Machine-learning estimates for materials that may not exist (not calculations)

Calculations on amorphous Sb92Al5La3 oxide with ML-r2SCAN (remark: a learned potential made the glass) yield a low-frequency dielectric constant of 15.0.
With ML-r2SCAN, we obtain for glassy Sn0.64In0.23Ge0.09Zr0.04O1.885 (remark: a learned potential made the glass) a low-frequency dielectric constant of 14.8.
Calculations on glassy In30S29Se41 with ML-r2SCAN (remark: a learned potential made the glass) yield a low-frequency dielectric constant of 16.3.
Calculations on glassy Ti0.41Al0.35Zr0.24O1.825 with ML-r2SCAN (remark: a learned potential made the glass) yield a low-frequency dielectric constant of 19.7.
With ML-r2SCAN, we obtain for glassy Mg0.71Ti0.29OxNy (N/(N+O) = 0.5) (remark: a learned potential made the glass) a low-frequency dielectric constant of 15.8.
With ML-r2SCAN, we obtain for glassy La0.51Al0.36Si0.13OxNy (N/(N+O) = 0.13) (remark: a learned potential made the glass) a low-frequency dielectric constant of 17.5.
With ML-r2SCAN, we obtain for glassy La0.51Sc0.36Hf0.13O1.565 (remark: a learned potential made the glass) a low-frequency dielectric constant of 23.7.
Calculations on glassy Si0.4Sn0.31In0.29O1.855 with ML-r2SCAN (remark: a learned potential made the glass) yield a low-frequency dielectric constant of 10.0.